A fitted model's guesses

NaCoB4 (space group I4/mmm) | ML-DFT-r2SCAN | maximum local magnetic moment: 0.9 μ_B